Estimates for ideal, clean interfaces

With estimated r²SCAN+rVV10, we obtain for P2/c YTaO4(010) on Fm-3m NaCl(100) a work of separation of 0.44 J/m².

With estimated r²SCAN+rVV10, we obtain for CoGa(111) [Pm-3m] on top of Ag₂F(01-11) [P-3m1] a work of separation of 2.1 J/m².

Calculations on Co₂B(101) [I4/mcm] on top of HgF₂(110) [Fm-3m] with estimated r²SCAN+rVV10 (remark: this method failed a lab check: work of separation) yield a work of separation of 2.41 J/m².

With estimated r²SCAN+rVV10, we obtain for PtSi(101) [Pnma] on top of Co(100) [Fm-3m] a work of separation of 3.6 J/m².

With estimated r²SCAN+rVV10, we obtain for I4/mmm Sr4As2O(001) on P-3m1 CaZn2As2(0001) a work of separation of 1.2 J/m².

With estimated r²SCAN+rVV10, we obtain for Hf₃Te₂(001) [I4/mmm] on top of TiAl₃(112) [I4/mmm] a work of separation of 0.84 J/m².

Calculations on V₃S(101) [I-42m] on top of Ti₂GaC(0001) [P6₃/mmc] with estimated r²SCAN+rVV10 yield a work of separation of 3.88 J/m².

With estimated r²SCAN+rVV10, we obtain for MnPd(001) [P4/mmm] on top of Ta₄AlC₃(0001) [P6₃/mmc] a work of separation of 4.59 J/m².

Calculations on P63/mmc Os(0001) on Pmmn CuTe(001) with estimated r²SCAN+rVV10 yield a work of separation of 1.6 J/m².

Calculations on La(111) on C54-structured TiSi₂(111) with estimated r²SCAN+rVV10 (remark: this method has passed no lab check, and failed one on pairs that react) yield a work of separation of 2.62 J/m².

Calculations on P6422 TaSi2(10-10) on P63/mmc Er(0001) with estimated r²SCAN+rVV10 yield a work of separation of 3.57 J/m².

With estimated r²SCAN+rVV10, we obtain for Co₂Si(001) [Pnma] on top of Pb(111) [Fm-3m] a work of separation of 2.05 J/m².

Calculations on P63/mmc Cr2AlC(0001) on I-42d MgSiAs2(001) with estimated r²SCAN+rVV10 (remark: this method failed a lab check: work of separation) yield a work of separation of 3.21 J/m².

Calculations on ZrRh₃(110) [Pm-3m] on top of CoPt(001) [P4/mmm] with estimated r²SCAN+rVV10 yield a work of separation of 4.52 J/m².

Calculations on Mo₂B(101) [I4/mcm] on top of TiB(210) [Pnma] with estimated r²SCAN+rVV10 yield a work of separation of 4.71 J/m².

With estimated r²SCAN+rVV10, we obtain for NiGe(001) [Pnma] on top of ScPd₃(100) [Pm-3m] a work of separation of 3 J/m².

Calculations on Na(110) on IrSi(011) with estimated r²SCAN+rVV10 (remark: this method has passed no lab check, and failed one on pairs that react) yield a work of separation of 1.64 J/m².

With estimated r²SCAN+rVV10, we obtain for Hf(0001) on β-gallia-structured Ga₂O₃(010) (remark: this method failed a lab check: a work of adhesion's change between two substrates) a work of separation of 4.26 J/m².

Calculations on Ta₃AlC₂(0001) [P6₃/mmc] on top of CsICl₂(10-11) [R-3m] with estimated r²SCAN+rVV10 (remark: this method failed a lab check: work of separation) yield a work of separation of 2.11 J/m².

With estimated r²SCAN+rVV10, we obtain for Li(110) on C49-structured TiSi₂(001) (remark: this method has passed no lab check, and failed one on pairs that react) a work of separation of 1.85 J/m².

With estimated r²SCAN+rVV10, we obtain for Nb₂₁S₈(100) [I4/m] on top of ZrN(100) [Fm-3m] a work of separation of 2.89 J/m².

Calculations on Sn(110) [I4₁/amd] on top of Ni₃Ge(111) [Pm-3m] with estimated r²SCAN+rVV10 yield a work of separation of 2.52 J/m².

With estimated r²SCAN+rVV10, we obtain for Sc₂Te₃(001) [Fddd] on top of LiZnP(110) [F-43m] a work of separation of 1 J/m².

Calculations on P63/mmc NbSe2(0001) on Pnnm FeSe2(001) with estimated r²SCAN+rVV10 (remark: this method failed a lab check: work of separation) yield a work of separation of 0.62 J/m².